Machine-learning estimates, not calculations

Q: What does estimated r2SCAN meta-GGA give for Ti-vacancy-assisted migration of Ti-site Fe in rutile titanium dioxide (No. 136) (triply negative)?
A: The migration barrier is 1.94 eV.

Q: What does ML-estimated HSE06 hybrid DFT give for Te-vacancy-assisted migration of Te-site Se in zincblende cadmium telluride (No. 216) (doubly positive)?
A: The migration barrier is 1.23 eV.

Q: What does ML-r2SCAN meta-GGA give for Si-vacancy-assisted migration of Si-site Mo in 4H-silicon carbide (No. 186) (singly negative)?
A: The migration barrier is 3.75 eV.

Q: What does estimated r2SCAN meta-GGA give for Cr migration by the interstitial mechanism in WSe2 (P63/mmc) (bulk 2H, charge +2)?
A: The migration barrier is 1.04 eV.

Q: What does ML-estimated r2SCAN meta-GGA give for Si-vacancy-assisted migration of Si-site Zn in fluorite-type nickel disilicide (No. 225)?
A: The migration barrier is 1.75 eV.

Q: What does surrogate r2SCAN meta-GGA give for Co-vacancy-assisted migration of Co-site P in fluorite-type cobalt disilicide (No. 225)?
A: The migration barrier is 2.88 eV.

Q: What does estimated r2SCAN meta-GGA give for Coᵢ diffusion in polar orthorhombic hafnium oxide (No. 29) (singly positive)?
A: The migration barrier is 1.98 eV.

Task: estimate the ML-r2SCAN meta-GGA result for Si migration by the vacancy mechanism in ZnS (F-43m) (zinc-blende, on Zn's site, paired with a vacancy of Zn, charge 0).
Answer: migration barrier 2.14 eV

Q: What does ML-r2SCAN meta-GGA give for Coᵢ diffusion in tetragonal tin monoxide (No. 129) (singly positive)?
A: The migration barrier is 0.64 eV.

Q: What does estimated r2SCAN meta-GGA give for interstitial vanadium diffusion in β-silicon nitride (No. 176) (triply positive)?
A: The migration barrier is 0.73 eV.